Machine-learning estimates, not calculations

[estimated r²SCAN+rVV10] Im-3m Na(100) on R3m ZrCl2(0001) (remark: this method failed a lab check: work of separation): work of interfacial separation = 0.2 J/m2
[estimated r²SCAN+rVV10] HfO₂(100) [P4₂/nmc]/MgWO₄(110) [P2/c] interface: work of interfacial separation = 3.05 J/m2
[estimated r²SCAN+rVV10] ScNbO₄(110) [P2/c]/KI(100) [Fm3̄m] interface: work of interfacial separation = 0.33 J/m2
[estimated r²SCAN+rVV10] Ti₃AlC(111) [Pm3̄m]/InGaO₃(0001) [P6₃/mmc] interface (remark: this method failed a lab check: work of separation): work of interfacial separation = 3.44 J/m2
[estimated r²SCAN+rVV10] ThN(100) [Fm3̄m]/SrMnO₃(100) [Pm3̄m] interface (remark: this method failed a lab check: work of separation): work of interfacial separation = 4.59 J/m2
[estimated r²SCAN+rVV10] TiSe(101̄0) [P6₃/mmc]/HfGe₂(001) [Cmcm] interface: work of interfacial separation = 1.26 J/m2
[estimated r²SCAN+rVV10] I4/mmm In(101) on F-43m BAs(111)A (remark: this method failed a lab check: work of separation): work of interfacial separation = 1.56 J/m2
[estimated r²SCAN+rVV10] TmTl(110) [Pm3̄m]/NdMg₂(100) [Fd3̄m] interface: work of interfacial separation = 1.81 J/m2
[estimated r²SCAN+rVV10] Sc₃InN(110) [Pm3̄m]/LaPt₂(110) [Fd3̄m] interface: work of interfacial separation = 2.91 J/m2
[estimated r²SCAN+rVV10] RuO₂(110) [P4₂/mnm]/Zr₅Te₄(110) [I4/m] interface: work of interfacial separation = 2.43 J/m2
[estimated r²SCAN+rVV10] Zr(0001) coating on RuB₂(110) (remark: this method has passed no lab check, and failed one on pairs that react): work of separation (WoS) = 5.11 J/m2
[estimated r²SCAN+rVV10] ScB₁₂(111) [Fm3̄m]/Ta₅N₆(0001) [P6₃/mcm] interface: work of interfacial separation = 4.14 J/m2
[estimated r²SCAN+rVV10] P63/mmc Hf2S(0001) on Cmcm DyCl3(021) (remark: this method failed a lab check: work of separation): work of interfacial separation = 1.49 J/m2
[estimated r²SCAN+rVV10] Nb₅Te₄(110) [I4/m]/ZrSi(010) [Cmcm] interface: work of interfacial separation = 1.24 J/m2
[estimated r²SCAN+rVV10] Zr₅Ge₃(0001) [P6₃/mcm]/NbAu₂(101̄0) [P6/mmm] interface: work of interfacial separation = 4.01 J/m2
[estimated r²SCAN+rVV10] Ti(0001) [P6₃/mmc]/HfTe₂(0001) [P3̄m1] interface: work of interfacial separation = 1.74 J/m2